Machine-learning estimates, not calculations

| Crystal | Space group | System | Theory | Remark | Result |
|---|---|---|---|---|---|
| 3C-SiC | - | As occupying one C site next to the N interstitial | estimated HSE06 | - | binding energy (positive if they attract) (As_C(+1) + N_i(-1) → As_C–N_i(0)) 0.38 eV |
| 2H-WSe2 | - | Mo substituting for W in the first coordination shell of one Mg atom in place of a host W atom | ML-predicted HSE06 | - | binding energy when E_F lies at mid-gap -0.11 eV |
| CdTe | F-43m | interstitial P, q = -1, zinc-blende | ML-r2SCAN | - | rate-limiting migration barrier 0.71 eV |
| GeO2 | P42/mnm | interstitial molybdenum diffusion, rutile, charge +3 | surrogate HSE06 | - | rate-limiting migration barrier 2.09 eV |
| diamond cubic Si | Fd-3m | Mg_Si substitutional defect and a single Sb atom replacing Si on neighbouring sites | estimated HSE06 | shallow levels aren't counted | transition level above valence band (+1/0) 0.17 eV |
| θ-Al2O3 | - | 1NN complex of Ta occupying one Al site with Sr occupying one Al site | ML-predicted HSE06 | shallow levels aren't counted | transition level for 0/-1 relative to the VBM 5.45 eV |
| zinc-blende GaAs | - | 1NN complex of the Se-on-As substitution with Ge at a site normally held by Ga | ML-estimated HSE06 | - | binding energy (positive if they attract) (Ge_Ga(+1) + Se_As(+1) → Ge_Ga–Se_As(+2)) -0.54 eV |
| beta-Ga2O3 | C2/m | C_O-P_Ga complex | estimated HSE06 | - | energy lowering upon pairing, C_O(0) + P_Ga(+2) → C_O–P_Ga(+2) 0.8 eV |
| monoclinic ZrO2 | - | Ga_O substitution paired with an O vacancy | ML-estimated HSE06 | shallow levels aren't counted | thermodynamic +3/+2 level above the valence band 2.57 eV |
| wurtzite GaN | - | complex of a Cd_Ga substitution and a Ni_i interstitial | surrogate HSE06 | - | pair binding energy (Cd_Ga(-1) + Ni_i(+1) → Cd_Ga–Ni_i(0)) 0.85 eV |
| wurtzite AlN | P63mc | substitutional Al on the N site as a nearest neighbour of interstitial Fe | ML-predicted HSE06 | shallow levels aren't counted | 0/-1 ionization level above the VBM 4.34 eV |
| monoclinic HfO2 | - | C on Hf's site next to Nb on Hf's site | ML-predicted HSE06 | shallow levels aren't counted | -4/-5 thermodynamic level (from VBM) 5.28 eV |
| β-Si3N4 | P63/m | interstitial Na next to interstitial Si | ML-estimated HSE06 | shallow levels aren't counted | thermodynamic +3/+2 level above the valence band 1.93 eV |
| GaSb | F-43m | Pd atom at an interstitial site in charge state 0, zinc-blende | ML-estimated HSE06 | - | diffusion barrier 0.29 eV |
| bulk 2H-MoS2 | - | Na on Mo's site next to a vacancy of Mo | surrogate HSE06 | shallow levels aren't counted | E(-2/-3) − E_VBM 1.17 eV |
| zinc-blende GaP | - | complex of a single Fe interstitial and the F_i defect at nearest-neighbour separation | ML-predicted HSE06 | - | binding energy with pair and constituents neutral 1.62 eV |
| C-type Sc2O3 | - | 1NN complex of Mo occupying one Sc site with Si substituting for Sc | ML-estimated HSE06 | shallow levels aren't counted | +2/+1 level, VBM-referenced 4.13 eV |
| Y2O3 | Ia-3 | Sr_Y with a neighbouring V_Y, q = -4, bixbyite | surrogate r2SCAN | - | migration barrier 2.67 eV |
| Ge | Fd-3m | vanadium migration by the vacancy mechanism, diamond-cubic, on Ge's site, paired with a vacancy of Ge, charge 0 | estimated r²SCAN | - | migration barrier 1.34 eV |
| α-quartz SiO2 | - | Br in place of one O atom beside Be in place of one Si atom | estimated HSE06 | - | binding energy of the complex formed via Be_Si(-1) + Br_O(+1) → Be_Si–Br_O(0) 3.07 eV |
| InGaZnO4 | P2/m | Sb on Zn's site next to a vacancy of Ga, an ordered alloy | estimated HSE06 | shallow levels aren't counted | +3/+2 ionization level above the VBM 0.38 eV |
| wurtzite ZnO | - | O atom at an interstitial site beside a Cr atom at an interstitial site | ML-predicted HSE06 | - | complex binding energy, Cr_i(+1) + O_i(0) → Cr_i–O_i(+1) 0.53 eV |
| c-BN | - | substitutional Si on the B site and the Sn-on-B substitution on neighbouring sites | surrogate HSE06 | shallow levels aren't counted | ε(0/-1) referenced to the valence band edge 5.59 eV |
| sinoite (Si2N2O) | - | nearest-neighbour configuration of Ge at a site normally held by Si and S at a site normally held by O | surrogate HSE06 | - | binding energy (attraction positive) for Ge_Si(-2) + S_O(0) → Ge_Si–S_O(-2) 1.09 eV |
| rutile SnO2 | - | complex of one Sb atom in place of a host Sn atom and C on the O sublattice at nearest-neighbour separation | ML-estimated HSE06 | - | charge-neutral pair binding energy 1.65 eV |
| zircon-type HfSiO4 | - | interstitial Mn beside Zn substituting for Si | ML-estimated HSE06 | - | binding energy (attraction positive) for Zn_Si(0) + Mn_i(+3) → Zn_Si–Mn_i(+3) 2.77 eV |
| rhombohedral perovskite LaAlO3 | - | Mo in place of one La atom paired with the Al vacancy | ML-estimated HSE06 | - | binding energy of the -1 complex 1.4 eV |
| cubic C | Fd-3m | vanadium in an interstitial position neighboring a substitutional silicon dopant | surrogate hybrid DFT (HSE06) | - | Eb for Si(C)[0] + vanadium(i)[−] -> (Si(C)–vanadium(i))[−] (positive if bound) 1.14 eV |
| cubic CaF2 | - | O_F substitutional defect immediately neighbouring interstitial Cu | ML-HSE06 | shallow levels aren't counted | ε(+2/+1) above the valence band maximum 2.8 eV |
| zinc-blende SiGe | F-43m | vacancy of Si next to interstitial Cu, an ordered alloy | surrogate HSE06 | - | binding energy (positive if they attract) (between neutral defects) 2.03 eV |
| AlAs | F-43m | Ca_Al-V_Al pair, q = -4, zinc-blende | surrogate HSE06 | - | migration barrier 2.22 eV |
| ZB InP | - | Ga_P substitution next to an extra, interstitial C atom | ML-estimated HSE06 | - | binding energy (positive if they attract) (Ga_P(-1) + C_i(0) → Ga_P–C_i(-1)) 1.13 eV |